# Approximate values from a learned model for possibly hypothetical materials

Ca5Al (Cmmm); ML-r2SCAN; D(EF) 0.75 per eV per atom